Properties predicted by machine learning for possibly hypothetical materials.

* MnP4 [Cc], interstitial H: ML-r2SCAN with HSE06 band edges (remark: further charges may be stable) acceptor level (0/-) above E_v 1.46 eV
* monoclinic YScTe₂Se₂ [P2₁, #4], vacant scandium site (VSc): ML-DD-RSH-CAM (remark: further charges may be stable) acceptor level (0/-) above E_v 0.14 eV
* monoclinic Al₂Ge₂O₇ [C2/c, #15], copper incorporated on the germanium sublattice (CuGe): ML-HSE06 (remark: further charges may be stable) acceptor level (0/-) above E_v 1.99 eV
* orthorhombic GaTa₃N₆ [Pna2₁, #33], antisite nitrogen on the tantalum sublattice (NTa): ML-r2SCAN with HSE06 band edges (remark: further charges may be stable) acceptor level (0/-) above E_v 1.61 eV
* SrCaP2 [P-62m], B on P's site: ML-r2SCAN+rVV10 with HSE06 band edges (remark: further charges may be stable) acceptor level (0/-) above E_v 0.88 eV
* monoclinic LiAuF₄ [C2/c, #15], oxygen incorporated on the fluorine sublattice (OF): ML-HSE06 (remark: further charges may be stable) acceptor level (0/-) above E_v 3.68 eV
* orthorhombic MgTe₂O₅ [Pbcn, #60], antimony incorporated on the tellurium sublattice (SbTe): ML-r2SCAN with HSE06 band edges (remark: further charges may be stable) acceptor level (0/-) above E_v 0.65 eV
* α-Zr₂N₂S, antisite nitrogen on the sulfur sublattice (NS): ML-HSE06 (remark: further charges may be stable) acceptor level (0/-) above E_v 0.01 eV
* wurtzite-derived CdGeN₂, aluminum incorporated on the germanium sublattice (AlGe): ML-HSE06 (remark: further charges may be stable) acceptor level (0/-) above E_v 0.41 eV
* trigonal La₂O₃ [P3̄m1, #164], chlorine incorporated on the oxygen sublattice (ClO): ML-DD-RSH-CAM (remark: further charges may be stable) acceptor level (0/-) above E_v 5.88 eV
* SiP2 [Pbam], Y on P's site: ML-r2SCAN+rVV10 with HSE06 band edges (remark: further charges may be stable) acceptor level (0/-) above E_v 1.40 eV
* CuNbS3 [Pnma], Ti on Nb's site: ML-r2SCAN with HSE06 band edges (remark: further charges may be stable) acceptor level (0/-) above E_v 0.06 eV